{"compound": "Ti8Ga2Fe5Co5", "space_group": "P2/m", "method": "ML-HSE06", "estimated band gap [eV]": 0.00}
{"compound": "tetragonal MnPdPtIn", "space_group": "I-4m2", "method": "ML-r²SCAN", "bulk modulus [GPa]": 157}
{"compound": "a-K75Zr17Ti8 (at.%)", "method": "ML-r²SCAN", "remark": "a learned potential made the glass; the modulus is about 15% above a fully relaxed glass's", "Young's modulus [GPa]": 14.6}
{"compound": "tetragonal CaMgZn8O10", "space_group": "I41md", "method": "ML-r²SCAN", "electronic permittivity by r2SCAN": 4.15}
{"compound": "orthorhombic BiAsSe3", "space_group": "Fdd2", "method": "ML-HSE06", "estimated band gap [eV]": 1.07}
{"compound": "orthorhombic Gd2HfO5", "space_group": "Cmcm", "method": "ML-PBE0", "estimated band gap [eV]": 6.23}
{"compound": "CaZnCr2O8", "space_group": "R-3", "method": "ML-r²SCAN", "shear modulus [GPa]": 30.4}
{"compound": "rhombohedral AcCdPO", "space_group": "R-3m", "system": "temperature: 300", "method": "ML-r²SCAN", "mean lattice thermal conductivity with one isotope of each element at 300 K by the Boltzmann equation in r2SCAN [W/(m K)]": 5.9}
{"compound": "Ba9Sr4Ca2", "space_group": "Pnma", "method": "ML-r²SCAN", "estimated band gap [eV]": 0.00}
{"compound": "melt-quenched amorphous Ga45In7Te48 (at.%)", "method": "ML-r²SCAN", "remark": "a learned potential made the glass", "static dielectric constant": 17.7}
{"compound": "CoIn3 on top of Ge(100)", "method": "ML-r²SCAN with HSE06 band edges", "remark": "this method failed a lab check", "electron barrier [eV]": 0.61}
{"compound": "trigonal LaRh3Sn2", "space_group": "P-3m1", "method": "ML-r²SCAN", "bulk modulus [GPa]": 123}